Learned estimates of DFT results for real and hypothetical materials (not simulated directly).

Q: What does ML-r²SCAN, quasi-harmonic to first order give for Ca4Hf2H3N3Cl6 (P2/c)?
A: The mean linear thermal expansion coefficient at 300 K from r2SCAN is 17.2 10⁻⁶/K.

Task: estimate the ML-DFT (r2SCAN) result for orthorhombic Ti2Mn (Cmcm, #63).
Answer: B_0 141 GPa

Q: What does ML-DFT (r2SCAN) give for NbCoNi5PPd3 (I4/mmm)?
A: The G-modulus is 77 GPa.

Q: What does ML-DFT (r2SCAN) give for Zr and Sn on each other's sites in Zr3Sn7O20 (Cmmm) (charge: 0)?
A: The E_f (close antisite pair) is -0.14 eV.

Q: What does ML-DFT (r2SCAN) give for VOs on amorphous HfO2 (remark: a learned potential made the glass)?
A: The work of adhesion W_ad for rigid separation is 3.13 J/m².

Task: estimate the ML-DFT (r2SCAN) result for a single Se ↔ Lu site swap in monoclinic Lu15GaO16Se8 (Cm, #8) (charge: 0).
Answer: E_f (close antisite pair) 8.16 eV

Task: estimate the ML model of the study of adsorption in HSE06+D4 (starting from r²SCAN+rVV10's structures) result for the (201) surface of PaGeTe (P4/nmm).
Answer: adsorption energy of oxygen from HSE06 with the D4 dispersion correction -1.82 eV

Q: What does ML-r²SCAN+rVV10 with HSE06 band edges give for trigonal Ba5Nb4O15 (0001) on top of tetragonal Ba2TiSi2O8 (110)?
A: The valence band discontinuity ΔE_v (positive if higher in Ba5Nb4O15) is 0.48 eV.

Q: What does ML-r²SCAN+rVV10 with HSE06 band edges give for rhombohedral RbPrSe2 (10-14) on top of cubic CdTe (110) (remark: 4f levels left out)?
A: The valence band discontinuity ΔE_v (positive if higher in RbPrSe2) is -0.52 eV.

Task: estimate the ML-DFT (r2SCAN) result for monoclinic W3Zn2 (C2/m, #12).
Answer: estimated bandgap 0.00 eV

Task: estimate the ML-r²SCAN+rVV10 result for amorphous As15S79Te6 (remark: a learned potential made the glass).
Answer: energy of formation 0.06 eV/atom

Q: What does an ML model of a dielectric-dependent hybrid + SOC give for the β-AlGa0.5In0.5O3/β-Al0.25In0.5Ga1.25O3 interface on a (010) β-In0.25Ga1.75O3 substrate (remark: this method failed a lab check)?
A: The conduction band discontinuity ΔE_c (positive if higher in β-Al0.25In0.5Ga1.25O3) is -0.33 eV.